Machine-learning estimates, not calculations

Crystal; Symmetry; Case; Theory; Remark; Result
SiC; F-43m; diffusion of Si-site O via Si vacancies, 3C, singly positive; ML-DFT-r2SCAN; -; migration barrier 7.07 eV
alpha-Al2O3; -; Zn–Nb defect pair (Zn_Al–Nb_Al); ML-predicted DFT-HSE06; -; Eb for (Nb_Al-Zn_Al)⁺² formed from Nb_Al⁺² + Zn_Al⁰ (energy cost of separating the pair) 0.21 eV
HfO2; Pca21; P on Hf's site next to interstitial O; estimated DFT-HSE06; shallow levels aren't counted; trap level Et − Ev (−1/+1) 2.05 eV
wurtzite GaN; P6_3mc; complex formed by a vanadium interstitial defect and a P atom occupying a N lattice site; ML-estimated DFT-HSE06; -; Eb for neutral defects (energy cost of separating the pair) 0.41 eV
β-Ga2O3; C2/m; H–F defect pair (H_i–F_i); ML-predicted DFT-HSE06; -; Eb for Fermi energy at the conduction band edge (energy cost of separating the pair) 0.97 eV
wurtzite AlN; -; Zr–Sr defect pair (Zr_Al–Sr_Al); surrogate DFT-HSE06; shallow levels aren't counted; trap level Et − Ev (0/+1) 0.81 eV
monoclinic ZrO2; -; Y–Sb defect pair (Y_Zr–Sb_Zr); ML-DFT-HSE06; shallow levels aren't counted; trap depth Ec − Et (−2/0) 1.45 eV
bixbyite In2O3; Ia-3; S on O's site next to Te on O's site; ML-predicted DFT-HSE06; -; Eb for (S_O-Te_O)⁺² formed from S_O⁺² + Te_O⁰ (energy cost of separating the pair) 0.79 eV
Ge; Fd-3m; diffusion of Ge-site Ga via Ge vacancies, diamond-cubic, net charge 0; ML-DFT-HSE06; -; migration barrier 0.99 eV
zinc-blende BN; -; Y–Nb defect pair (Y_B–Nb_B); surrogate DFT-HSE06; shallow levels aren't counted; trap level Et − Ev (0/+1) 3.73 eV
rhombohedral LaAlO3; R-3c; Si–B defect pair (Si_Al–B_La); estimated DFT-HSE06; -; Eb for (B_La-Si_Al)⁻² formed from B_La⁻³ + Si_Al⁺¹ (energy cost of separating the pair) 0.67 eV
diamond cubic Si; Fd-3m; interstitial Co next to interstitial Si; estimated DFT-HSE06; -; Eb for (Co_i-Si_i)⁻¹ formed from Co_i⁰ + Si_i⁻¹ (energy cost of separating the pair) 1.71 eV
molybdenite (MoS2); P6_3/mmc; Co–Y defect pair (Co_i–Y_Mo); ML-predicted DFT-HSE06; -; Eb for Fermi energy at the conduction band edge (energy cost of separating the pair) 0.82 eV
C; Fd-3m; Al on C's site next to interstitial Cu; ML-estimated DFT-HSE06; -; Eb for neutral defects (energy cost of separating the pair) 4.29 eV
alpha-quartz SiO2; P3221; As on Si's site next to interstitial Li; ML-DFT-HSE06; -; Eb for Fermi energy at mid-gap (energy cost of separating the pair) 0.79 eV